Approximate values from a learned model for possibly hypothetical materials (not first-principles results):

| compound | symmetry | theory | remark | result |
|---|---|---|---|---|
| Ag2InGa(01-15) | R3m | ML-RPBE | - | RPBE-calculated sulfur adsorption energy ΔE_S* -0.50 eV |
| MgCu5SiTeAs3 | Amm2 | ML-r²SCAN+rVV10 | without LO-TO splitting | ω_max(Γ) 377 cm^-1 |
| SrCu6Au2Te3(001) | P4mm | ML-r2SCAN | - | work function 2.14 eV |
| Ca2VWN6 | P-1 | ML-r2SCAN | - | CBM effective mass 1.74 m0 |